ML-HSE06+SOC predicts that the In0.5625Al0.0625Ga0.375As/In0.6875Al0.3125As interface, pseudomorphic on In0.25Ga0.75As(110) (remark: this method failed a lab check) has a conduction band step from In0.5625Al0.0625Ga0.375As to In0.6875Al0.3125As of 0.23 eV.
ML-r²SCAN+rVV10 gives cubic ZrMo2(100) grown on hexagonal perovskite Ba5Ta4O15(0001) (remark: this method failed a lab check) a separation work of 1.88 J m-2.